LaAg2Co9 in R-3m by ML-DFT-r2SCAN -> elastic constant (C44) 37.7 GPa
FrPa3I2BrF15 in R3m by ML-r2SCAN shifted to the HSE06 gap + SOC -> efficiency of an ideal solar cell 0.5 μm thick by direct absorption 10.6 %
ZnCuB₄ in P3m1 by ML-DFT-r2SCAN -> elastic constant (C33) 340 GPa
RbAuGeSe3 in C2/m by ML-r2SCAN+rVV10 and r2SCAN -> strongest infrared line 277 cm-1
ordered Cs₀.₅K₀.₅ZnP in P4/n by ML-r2SCAN+rVV10 -> electron density of states mass 0.48 m_e
Sc₄Cu₃Au in Pmm2 by ML-DFT-r2SCAN -> rms Fermi velocity 3.34 ×10⁵ m/s
RbNiPSe₄ in P4₂/mnm by ML-r2SCAN+rVV10 -> isochoric specific heat at 298 K 0.322 J/(g K)
YHfTiAs₂PdO₂ in P4̄m2 by ML-DFT-r2SCAN -> transverse sound speed 2.45 km/s
indium(101) in contact with MoN-terminated molybdenum mononitride (112̄0) by ML-r2SCAN+rVV10 -> spacing 2.25 Å
HgₓCd₁₋ₓTe (x = 0.3125)–Hg₀.₃₁₂₅Mg₀.₆₈₇₅Se₀.₃₁₂₅Te₀.₆₈₇₅ heterointerface on CdTe(001) by ML-HSE06 + SOC -> estimated second layer's gap 1.43 eV
Mn₄GaBiSb₂S₆O₆ in P2 by ML-DFT-HSE06 -> reflectance below the gap 0.166
Cd2HgBi2S6 in P1, (101) surface, from the bulk band edges by ML-DFT-r2SCAN -> electron affinity 4.18 eV
CaLa₇Ga₈Ge₃Ru₁₄C₇ in R3m by ML-DFT-r2SCAN -> interband ε2 (0.5 eV) 44.4
Sr₃Cu₄Zn₂ in C2/m by ML-DFT-r2SCAN -> elastic constant (C11) 63 GPa
Na₆Mn₉Fe₃O₄F₂₆ in P2₁ by ML-r2SCAN+U shifted to the HSE06 gap -> refractive index at long wavelengths 1.62
iridium(111) in contact with TiAl-terminated Ti₃AlC(001) by ML-r2SCAN+rVV10 -> spacing 2.07 Å